Values estimated by a neural network:

According to ML-DFT-r2SCAN, a Tl₄Ca₃O₉(101̄) slab (C2/m, no. 12) has an E_vac − E_VBM of 5.36 eV.